Pd4Pr4Li5O16F (I-4) by ML-r²SCAN => total infrared intensity 19249 km/mol
Sn2Au2Mg (I4/mmm) by ML-r²SCAN => resistivity times mean free path along best axis 10.9 ×10⁻¹⁶ Ω m²
Bi4KTe7 (C2/m) by ML-r²SCAN => Young's modulus 23.3 GPa
TaBe2 (P6/mmm) by ML-PBEsol => states at Fermi level 0.393 per eV per atom
CaGa2S4 (Fddd), N on S's site, in the growth that favours it most by ML-r2SCAN with HSE06 band edges (remark: further charges may be stable) => formation energy with Fermi level at valence band top (charge -1) 3.97 eV
Al8Ge31Se26S35 glass (at.%) by ML-r2SCAN+rVV10 (remark: a learned potential made the glass) => mean bond length 2.319 Å
Ga3NbS8 (R-3m) by ML-r2SCAN+rVV10 => interband ε2 (1 eV) 2.40
Mg2FeWO6 (P1) by ML-r2SCAN+U => highest longitudinal phonon frequency at gamma 823 cm-1
C12Be12F3NO3Te (P1) by ML-r2SCAN+rVV10 => gap slope with pressure -3 meV/GPa
BeBa2O3 (P-1) by ML-r²SCAN => electron density of states mass 1.34 m_e
PtRb2ICl3 (Amm2) by ML-r2SCAN+rVV10 => distance to the next conduction band 3.45 eV
Ag3IrSr2 (P63/mmc) by ML-r²SCAN => magnetic moment 0.000 μB/atom
Li3H2Cl (P-3m1) by ML-r2SCAN shifted to the HSE06 gap => predicted onset above band gap 0.795 eV
Cr2Mn4NiO12 (C2) by ML-r2SCAN+U+rVV10 => mean field temperature 193 K
Ru4Sr5As (P4/mmm) by ML-r²SCAN => lowest plasmon 9.7 eV
Ni4Se (P-421c) by ML-r²SCAN => universal anisotropy index 0.152